Approximate values from a learned model (not first-principles results)

compound; space group; system; theory; remark; result
Mg2CrNb2O8(010); No. 2; -; ML-r2SCAN+U; -; γ_surf 0.9 J m-2
Y2Mo4O15; No. 14; H at an interstitial site, in the growth that favours it most; ML-r2SCAN with HSE06 band edges; further charges may be stable; E_form (EF at midgap) -0.1 eV
Ni8In2As(113); No. 123; -; ML-r²SCAN; -; γ_surf 1.5 J m-2
ScMoB4; Pbam; -; ML-r²SCAN; -; bulk modulus B 237 GPa
In0.75Ga0.25As/In0.4375Al0.5625As0.5P0.5 heterostructure on a (001) In0.25Al0.75As substrate; -; -; ML-HSE06 + spin-orbit coupling; this method failed a lab check; VBM of In0.75Ga0.25As relative to In0.4375Al0.5625As0.5P0.5 0.7 eV
Na4PbCa2SnS8; No. 81; -; ML-r²SCAN; -; electronic dielectric permittivity εel (r2SCAN meta-GGA) 4.8
BaCa6Bi; No. 166; -; ML-r²SCAN; -; plasma frequency ωp 1.9 eV
N6Te2F12(100); No. 14; -; ML-r2SCAN+rVV10; -; γ_surf 0.1 J m-2
3C-SiC(110) contacted by Hf2Pd; -; -; ML-r²SCAN; -; areal energy density of the interface 1.3 J m-2
fcc Ag; -; dilute limit of W doping; ML-r²SCAN; -; solution energy relative to the elemental solute 3.4 eV
ordered In0.125Al0.875N; No. 8; Co at an interstitial site; an ML model of the study of a defect (r2SCAN, against HSE06's band edges); further charges may be stable; defect formation energy for a midgap Fermi level, minimized over the allowed atomic chemical potentials 4.4 eV
RbLiSrBr4; P21/m; -; ML-r2SCAN+rVV10; -; conduction-band effective mass 0.4 m₀
CaMgSnO4; No. 62; interchange of one Ca atom and one Mg atom, charge: 0; ML-r²SCAN; -; site-exchange energy for two neighboring atoms 0.5 eV
CuZn(110)/ZrO2(100) (polar orthorhombic hafnia structure) interface; -; -; ML-r2SCAN+rVV10 with HSE06 band edges; -; Ec − EF at the interface 1.3 eV
BaLi2Tl14Pd37; No. 129; -; ML-r²SCAN; -; bulk modulus B 126 GPa
BaNiAl2; No. 63; neutral Al vacancy defect, Al-rich; ML-r²SCAN; -; ΔEf 2.3 eV